These calculated values have been blurred a little, so none is exact

Within approximate HSE06, Mg in place of one Hf atom paired with a Zr atom occupying a Hf site in m-HfO2 is found to have a binding energy (positive if they attract) (Mg_Hf(0) + Zr_Hf(0) → Mg_Hf–Zr_Hf(0)) of 0.22 eV.